Estimates from a network trained on simulations for materials that may not exist (not simulated directly).

With ML-GGA-PBEsol, we obtain for cubic ScWMn4 [F-43m] an intrinsic resistivity at 300 K of 144 micro-ohm cm.

Calculations on tetragonal CaMg9Zn2 [I4_1/amd] with ML-r2SCAN meta-GGA yield an intrinsic resistivity at 300 K of 21 micro-ohm cm.

Calculations on orthorhombic Ti63Bi [Fmm2] with ML-r2SCAN meta-GGA yield an intrinsic resistivity at 300 K of 163 micro-ohm cm.

Calculations on tetragonal U3Ga4Si3Se9 [P4/nmm] with ML-PBEsol + SOC yield an intrinsic resistivity at 300 K of 95 micro-ohm cm.